Surrogate-model predictions

Nb3Au(110)/VFeSb(110) junction / ML-estimated r²SCAN+rVV10 (remark: this method failed a lab check: work of separation) / work of interfacial separation 4.02 J m⁻²
Pb(100)/MgNb2O6(110) junction / ML-estimated r²SCAN+rVV10 (remark: this method failed a lab check: work of separation) / work of interfacial separation 0.47 J m⁻²
Fe(110)–LiNbO3(11−20) (lithium niobate type) interface / ML-estimated r²SCAN+rVV10 (remark: this method failed a lab check: a work of adhesion's change between two substrates) / work of separation (WoS) 1.5 J m⁻²
body-centered cubic W(110)/GdAlO3(001) junction / ML-estimated r²SCAN+rVV10 (remark: this method failed a lab check: work of separation) / work of interfacial separation 2.3 J m⁻²
La(111) on HfO2(210) (polar orthorhombic hafnia structure) / ML-estimated r²SCAN+rVV10 (remark: this method failed a lab check: a work of adhesion's change between two substrates) / work of separation (WoS) 1.83 J m⁻²
YSF(10-10)/AlP(110) junction / ML-estimated r²SCAN+rVV10 / work of interfacial separation 0.94 J m⁻²
K2MgH4(001)/KNbO3(100) junction / ML-estimated r²SCAN+rVV10 / work of interfacial separation 0.32 J m⁻²
Fe(110)/CaMg2Bi2(0001) junction / ML-estimated r²SCAN+rVV10 (remark: this method failed a lab check: work of separation) / work of interfacial separation 1.76 J m⁻²
ScGe2(010)/HfS2(0001) junction / ML-estimated r²SCAN+rVV10 (remark: this method failed a lab check: work of separation) / work of interfacial separation 1.45 J m⁻²
RuAl(110)–MoO2(−101) (tugarinovite type) interface / ML-estimated r²SCAN+rVV10 (remark: this method has passed no lab check, and failed one on pairs that react) / work of separation (WoS) 1.92 J m⁻²
Sn(101)/PdHg(101) junction / ML-estimated r²SCAN+rVV10 / work of interfacial separation 1.72 J m⁻²
NiO(100)/CaZrO3(010) junction / ML-estimated r²SCAN+rVV10 / work of interfacial separation 1.88 J m⁻²
LaNi2(110)/Pd3Sn(111) junction / ML-estimated r²SCAN+rVV10 / work of interfacial separation 2.92 J m⁻²
Ra(110)/CuAlS2(101) junction / ML-estimated r²SCAN+rVV10 (remark: this method failed a lab check: work of separation) / work of interfacial separation 1.05 J m⁻²
Gd2BiO2(103)/KLaO2(10-14) junction / ML-estimated r²SCAN+rVV10 (remark: this method failed a lab check: work of separation) / work of interfacial separation 0.92 J m⁻²
I4/mmm VNi3(001) on Pm-3m BaNbO3(110) / ML-estimated r²SCAN+rVV10 / work of interfacial separation 2.43 J m⁻²